Surrogate-model predictions

diamond-cubic Ge, Ge-vacancy-assisted migration of Ge-site Cr, +1 charge state / ML-predicted r²SCAN / migration barrier 1.14 eV
orthorhombic YF3, interstitial B diffusion, -1 charge state / surrogate r²SCAN / migration barrier 1.07 eV
ZrO2 [P42/nmc], Ga migration by the interstitial mechanism, tetragonal, charge -1 / ML-predicted HSE / migration barrier 1.2 eV
4H-SiC, C-vacancy-assisted migration of C-site Nb, -2 charge state / ML-estimated r²SCAN / migration barrier 4.03 eV
rutile SnO2, interstitial Mn diffusion, +1 charge state / ML-predicted HSE / migration barrier 0.34 eV
BN [F-43m], Nb migration by the interstitial mechanism, zinc-blende, charge +3 / ML-predicted r²SCAN / migration barrier 2.11 eV
monoclinic HfO2, interstitial Ag diffusion, neutral / ML-r²SCAN / migration barrier 2.15 eV
zincblende GaP, P-vacancy-assisted migration of P-site C, neutral / surrogate HSE / migration barrier 2.71 eV